Mg$_{2}$Al$_{2}$GeS$_{6}$ (No. 2), at 300 K | ML-r2SCAN+rVV10 | lattice thermal conductivity κ$_{l}$ in the absence of isotopic disorder: 2.0 W/(m K)
β-Ga2O3/β-Al1.25Ga0.75O3 on β-Al0.5Ga1.5O3(−201) | an ML model of a dielectric-dependent hybrid with spin–orbit coupling (remark: this method failed a lab check) | ΔE$_{c}$ (second layer relative to the first layer): 1.1 eV
Ba$_{3}$IrO$_{5}$(211) slab (No. 58) | ML-r²SCAN | E$_{vac}$ − E$_{F}$: 2.6 eV
Mn$_{4}$Rh$_{8}$Al$_{3}$Ge (No. 166) | ML-r²SCAN | predicted electronic band gap: 0.0 eV
Ta6Ga4Ir5Pt15 (P-3m1), (0001) surface | ML-r²SCAN | E$_{vac}$ − E$_{F}$: 5.0 eV
amorphous As35B34Ta31 oxide | ML-r²SCAN (remark: a learned potential made the glass) | static k value: 10
Mg3Ag6GeIr4 (P63/mmc) | ML-r²SCAN | bulk modulus K: 137 GPa
C14H13NO5 (P-1) | ML-r2SCAN+rVV10 | ΔE$_{f}$: -0.3 eV atom⁻¹
manganese metal (No. 229), dilute Zr impurity | ML-r²SCAN | enthalpy of dissolution of the solute from its elemental form: 0.3 eV
Zn$_{3}$P$_{2}$S$_{4}$O$_{18}$ (No. 109) | ML-r2SCAN+rVV10 | m$_{h}$*: 6 m₀
lanthanum(III) oxide (No. 114), vacancy-mediated O self-diffusion, ion charge: -2, path: the easiest | ML-r2SCAN on a learned potential's paths | activation barrier for hopping: 0.5 eV
Li$_{4}$Ca$_{4}$ZnSiC$_{3}$(01$\bar{1}$2) slab (No. 164) | ML-r²SCAN | E$_{vac}$ − E$_{F}$: 2.7 eV
Cs$_{2}$P$_{2}$IrRh(01$\bar{1}$3) slab (No. 164) | ML-r²SCAN | E$_{vac}$ − E$_{F}$: 2.0 eV
AuFePO4 (Pnma) | ML-r2SCAN+rVV10 | ΔE$_{f}$: -1.6 eV atom⁻¹
BaO$_{2}$(001) with a BaNiF$_{6}$(11$\bar{2}$0) overlayer, lattice match 2 | ML-r2SCAN+rVV10 with HSE06 band edges | ΔE$_{v}$ (film relative to the substrate): -2.6 eV
a-SiO$_{2}$/(B,Al)O$_{x}$/a-HfO$_{2}$ (B:Al = 75:25 in the interlayer) | ML-r²SCAN (remark: a learned potential made the glass; this method failed a lab check; the HfO2 is largely crystalline) | ΔVt: -0.11 V
Ga$_{20.6}$In$_{17.4}$Zn$_{2.4}$O$_{59.5}$ glass | ML-r2SCAN+rVV10 (remark: a learned potential made the glass) | modulus of elasticity: 111 GPa
BaSr$_{2}$Sc$_{2}$O$_{6}$ (No. 139) | ML-r²SCAN (remark: without LO-TO splitting) | highest-frequency Γ mode without LO–TO splitting: 661 cm-1
Ta3Lu on amorphous HfO2 with 7 O/nm² between them | ML-r²SCAN (remark: a learned potential made the glass) | unrelaxed W$_{sep}$: 3.4 J m⁻²
C34H30N4O2 (P-1) | ML-HSE06 | predicted electronic band gap: 2.7 eV
SrSn$_{x}$Ge$_{1-x}$O$_{3}$ (x = 0.75)/Ba$_{0.5}$Ca$_{0.5}$Sn$_{0.75}$Ti$_{0.25}$O$_{3}$ heterojunction, (001) orientation, at the in-plane lattice constant of BaTiO$_{3}$ | an ML model of a dielectric-dependent hybrid with spin–orbit coupling (remark: this method failed a lab check) | ΔE$_{v}$ (first layer relative to the second layer): 0.0 eV
Rb$_{2}$PdAs$_{4}$Se$_{8}$(011) slab (No. 2) | ML-r2SCAN+rVV10 | γ$_{surf}$: 0.2 J m⁻²
CsRb$_{2}$InCl$_{6}$ (No. 14) | ML-HSE06 | predicted electronic band gap: 5.3 eV
copper silver selenide (No. 63) | ML-r²SCAN (remark: without LO-TO splitting) | highest-frequency Γ mode without LO–TO splitting: 221 cm-1
Ti$_{2}$CSe (No. 160) | ML-r²SCAN | ρ(300 K): 25 μΩ-cm
ZrOs on diamond(111) | ML-r2SCAN with HSE06 band edges (remark: this method failed a lab check) | electron barrier height: 4.2 eV
Cs$_{2}$Y$_{2}$PaS$_{6}$ (No. 12) | ML-r2SCAN+rVV10 | bulk modulus K: 37 GPa
Si(110) grown on Si$_{3}$Ge(210) [diamond structure (310)] | ML-r2SCAN+rVV10 (remark: this method failed a lab check) | work of interfacial separation: 3.1 J m⁻²
Co$_{2}$Fe$_{5}$S$_{8}$ (No. 111) | ML-r2SCAN, quasi-harmonic to first order | r2SCAN-calculated average linear thermal expansivity at T = 300 K: 9 ×10⁻⁶ K⁻¹
Cs2Ti(IO3)6 (R-3), at 300 K | ML-r²SCAN | lattice thermal conductivity κ$_{l}$ in the absence of isotopic disorder: 1.1 W/(m K)
Ni$_{3}$Zn (No. 65) | ML-r²SCAN | plasma frequency ω$_{p}$: 5.8 eV
MnPd(110)/ScAl$_{3}$N$_{4}$(010) [wurtzite (11-20)] interface | ML-r2SCAN+rVV10 with HSE06 band edges (remark: this method failed a lab check) | electron barrier height: 2.5 eV